Estimated by a model fitted to DFT

Within ML-HSE06, a H atom at an interstitial site beside As on the Al site in theta-Al2O3 is found to have a binding energy for As_Al(0) + H_i(-1) → As_Al–H_i(-1) of 0.8 eV. Ga in place of one C atom next to Zn in place of one C atom in diamond was studied in surrogate HSE06, where its pair binding energy for a Fermi level at the valence band's top equals 4.02 eV. Within ML-predicted HSE06, the In_Hf substitutional defect in the first coordination shell of the Se_O substitutional defect in ferroelectric orthorhombic HfO2 is found to have a binding energy with the Fermi level at the host's own trapped hole's level of 1.49 eV. A complex of Zn on the Sn sublattice and one Li atom in an interstitial position at nearest-neighbour separation in rutile SnO2 was studied in ML-estimated HSE06, where its binding energy of the complex formed via Zn_Sn(-2) + Li_i(+1) → Zn_Sn–Li_i(-1) equals 1.45 eV. P on Si's site next to interstitial N in α-quartz SiO2 [P3221] was studied in ML-predicted HSE06, where its binding energy (positive if they attract) (Fermi level at the valence band's top) equals -1.98 eV. The Re_Zn-Sn_Zn pair in wurtzite ZnO was studied in ML-HSE06, where its fixed-charge binding energy (q = +3) equals -0.82 eV. The first-neighbour pair formed by Mg at a site normally held by Sn and one Na atom in place of a host Sn atom in litharge-type SnO was studied in ML-predicted HSE06, where its binding energy evaluated at mid-gap equals 0.15 eV. Within surrogate HSE06, a nearest-neighbor pair of a Sn atom occupying a Si site and substitutional Al on the Si sublattice in 3C-SiC [F-43m] (remark: shallow levels aren't counted) is found to have a thermodynamic charge transition level (0/-1) from the valence band of 0.29 eV. Within estimated HSE06, the S_O-Zr_In complex in c-In2O3 (remark: shallow levels aren't counted) is found to have a transition level for +7/+5 relative to the VBM of 0.53 eV. The Cr_i-Ni_i complex in diamond cubic Si was studied in estimated HSE06 (remark: shallow levels aren't counted), where its location of ε(+1/0) above the valence band edge equals 1.06 eV. Lu on Ga moving with a neighbouring V_Ga [+3] in zinc-blende GaSb was studied in ML-predicted HSE06, where its migration barrier equals 1.94 eV. Diffusing Zr interstitials in the +2 charge state in GaN [P63mc] (wurtzite) was studied in ML-r2SCAN, where its energy barrier for diffusion (excluding formation) equals 1.8 eV.